Machine-learning estimates for possibly hypothetical materials:

Q: What does ML-r2SCAN+rVV10 with HSE06 band edges give for Pm-3m NiAl(110) on I-42m NiSi3P4(100) (remark: this method failed a lab check)?
A: The electron barrier is 0.5 eV.

Q: What does ML-r2SCAN+rVV10 with HSE06 band edges give for a film of titanium trialuminide (001) [I4/mmm] on AgYTe2(001) [P-421m] (remark: this method failed a lab check)?
A: The electron barrier is 0.4 eV.

Q: What does ML-r2SCAN+rVV10 with HSE06 band edges give for a film of nickel disilicide (110) [Fm-3m] on rubidium auride oxide (110) [Pm-3m] (remark: this method failed a lab check)?
A: The electron barrier is 0.7 eV.

Task: estimate the ML-r2SCAN+rVV10 with HSE06 band edges result for a film of titanium carbide (100) [Fm-3m] on gallium phosphate (0001) [P3121] (remark: this method failed a lab check).
Answer: electron barrier 2.9 eV

Q: What does ML-r2SCAN+rVV10 with HSE06 band edges give for a film of titanium monosilicide (210) [Pnma] on calcium peroxide (001) [I4/mmm] (remark: this method failed a lab check)?
A: The electron barrier is 3.1 eV.

Q: What does ML-r2SCAN+rVV10 with HSE06 band edges give for a film of hafnium(10-11) [P63/mmc] on potassium peroxide (010) [Cmce] (remark: this method failed a lab check)?
A: The electron barrier is 1.8 eV.

Q: What does ML-r2SCAN+rVV10 with HSE06 band edges give for a film of technetium(0001) [P63/mmc] on zinc diarsenide (100) [P21/c] (remark: this method failed a lab check)?
A: The electron barrier is 0.5 eV.

Task: estimate the ML-r2SCAN+rVV10 with HSE06 band edges result for a film of Ti6O(0001) [P-31c] on boron nitride (0001) [P63/mmc] (remark: this method failed a lab check).
Answer: electron barrier 2.0 eV